Properties predicted by machine learning for possibly hypothetical materials.

crystal; space group; case; method; VBM depth below vacuum [eV]
monoclinic CaSiAs₂S₆; P2₁/c; (302̄) face, from the bulk band edges; ML-r2SCAN meta-GGA; 6.19
monoclinic Na₂VO₂(PO₄); P2₁/c; (001) face, from the bulk band edges; ML-HSE06 hybrid DFT; 7.92
orthorhombic Ba₂CaO₃; Pnnm; (201) face, from the bulk band edges; ML-HSE06 hybrid DFT; 3.86
tetragonal zinc zirconate; I4/mcm; (101) face, from the bulk band edges; ML-r2SCAN meta-GGA; 6.72
cubic Al₄As₃P; P4̄3m; (210) face, from the bulk band edges; ML-HSE06 hybrid DFT; 5.78
cubic B₅Nb₃O₁₅; F4̄3m; (100) face, from the bulk band edges; ML-r2SCAN+rVV10; 8.25
monoclinic Ca₂InMoO₆; C2/m; (311̄) face, from the bulk band edges; ML-r2SCAN+U; 5.02
Ca2Sc2O5; C2/m; (001) surface, from the bulk band edges; ML-r2SCAN meta-GGA; 4.96
tetragonal CsNaO; I4/mmm; (001) face, from the bulk band edges; ML-r2SCAN+rVV10; 1.81
CaV2(P2O7)2; P-1; (001) surface, from the bulk band edges; ML-r2SCAN+U; 6.56
Na8Ru2AuO10; C2/m; (001) surface, from the bulk band edges; ML-r2SCAN meta-GGA; 2.38
orthorhombic Sr₄AlRuO₈; Cmmm; (151) face, from the bulk band edges; ML-HSE06 hybrid DFT; 4.86